Estimates, from a fitted model

Columns: ML-estimated thermal conductivity [W/(m K)]; ML-estimated heat of formation [eV per atom]; ML-estimated bulk modulus [GPa]; ML-estimated Debye temperature θ_D [K]; ML-estimated shear modulus [GPa]
K3Y4Dy3O12: 2.07 -3.5 100 410 55
Te<sub>0.37</sub>Se<sub>0.63</sub>: 1.50 -0.03 19 160 14.0
Hf<sub>0.67</sub>Ta<sub>0.33</sub>: 16.1 -0.06 110 150 31.2
AlOF: 25.0 -3.7 160 830 108
AsBeNaO<sub>4</sub>: 5.6 -2.2 63 490 38.9
BiFPbSe<sub>3</sub>Sr: 0.67 -1.4 43 180 22.5
Cd<sub>0.18</sub>Sr<sub>0.82</sub>F<sub>2</sub>: 2.24 -3.9 74 360 34.5
Y2SiSO4: 2.92 -3.4 120 460 61